Estimates for ideal, clean interfaces

crystal & theory & work of separation [J/m2] \\
\hline
Bi2O2Se (103) on top of BaTi2O5 (001) & estimated r2SCAN+rVV10 & 0.82 \\